Machine-learning estimates, not calculations

W on Hf's site next to interstitial vanadium (V, which isn't a vacancy) in HfO2 (Pca21) was studied in ML-estimated HSE06, where its binding energy of the complex (E$_{F}$ at midgap, > 0 is attractive) equals 0.36 eV.